1. AsSe2 (C2), fluorine-on-selenium substitution, at the allowed chemical potentials that minimize its formation energy: ML-r2SCAN+rVV10 with HSE06 band edges (remark: further charges may be stable) formation energy at the VBM for charge state +1 0.17 eV
2. Pd2O(BO3) (Pnma): ML-r2SCAN+U negative ratio of transverse to axial strain 0.344